According to ML-r2SCAN with HSE06 band edges, Sr_Hf in SrHf₂TeO₈ (#65) (defect formation energy minimized over growth conditions) (remark: further charges may be stable) has a formation energy (E_F = E_g/2) of 2.8 eV.

At the ML-r2SCAN with HSE06 band edges level, Cl_O in orthorhombic Bi₂WO₆ (#29) (defect formation energy minimized over growth conditions) (remark: further charges may be stable) shows a formation energy (E_F = E_g/2) of 0.9 eV.